Machine-learning estimates, not calculations

1. monoclinic HfO2 (P21/c, No. 14), complex formed by manganese on the hafnium site and indium on the hafnium site: surrogate hybrid DFT (HSE06) E_bind for In_{Hf}^{0} + Mn_{Hf}^{+} ⇌ (In_{Hf}–Mn_{Hf})^{+} (positive if bound) 0.58 eV
2. HfZrO4 (Pc), La on Zr's site next to Mg on Zr's site, an ordered alloy: surrogate hybrid DFT (HSE06) E_bind for neutral defects (positive if bound) 1.24 eV
3. bixbyite In2O3 (Ia-3, No. 206), complex formed by a hydrogen interstitial defect and sulfur on the oxygen site: ML-hybrid DFT (HSE06) E_bind for Fermi level at the host's own trapped hole's level (positive if bound) -1.63 eV
4. fluorite CaF2, complex formed by a beryllium interstitial defect and silver on the calcium site: surrogate hybrid DFT (HSE06) E_bind for Ag_{Ca}^{-} + Be_{i}^{0} ⇌ (Ag_{Ca}–Be_{i})^{-} (positive if bound) 0.79 eV
5. 4H-SiC, complex formed by indium on the silicon site and aluminum on the silicon site: estimated hybrid DFT (HSE06) E_bind for neutral defects (positive if bound) 0.32 eV
6. antiferrodistortive SrTiO3, complex formed by silicon on the strontium site and sulfur on the oxygen site: estimated hybrid DFT (HSE06) E_bind for S_{O}^{0} + Si_{Sr}^{0} ⇌ (S_{O}–Si_{Sr})^{0} (positive if bound) 0.52 eV
7. rhombohedral LaAlO3 (R-3c), C on O's site next to a vacancy of La: surrogate hybrid DFT (HSE06) E_bind for C_{O}^{-} + V_{La}^{3-} ⇌ (C_{O}–V_{La})^{4-} (positive if bound) -0.45 eV
8. quartz (SiO2) (P3221, No. 154), complex formed by potassium on the silicon site and boron on the silicon site: ML-estimated hybrid DFT (HSE06) E_bind for n-type limit, EF = Ec (positive if bound) -1.37 eV
9. monoclinic ZrO2 (P21/c, No. 14), complex formed by tin on the zirconium site and magnesium on the zirconium site: ML-estimated hybrid DFT (HSE06) E_bind for neutral defects (positive if bound) 0.32 eV
10. wurtzite AlN (P63mc), Ge on Al's site next to P on N's site: ML-hybrid DFT (HSE06) E_bind for n-type limit, EF = Ec (positive if bound) 0.85 eV
11. wurtzite GaN (P63mc), Nb on Ga's site next to Zn on Ga's site: ML-predicted hybrid DFT (HSE06) E_bind for neutral defects (positive if bound) 3.01 eV
12. rutile SnO2, complex formed by zirconium on the tin site and yttrium on the tin site: estimated hybrid DFT (HSE06) E_bind for Y_{Sn}^{0} + Zr_{Sn}^{0} ⇌ (Y_{Sn}–Zr_{Sn})^{0} (positive if bound) 0.37 eV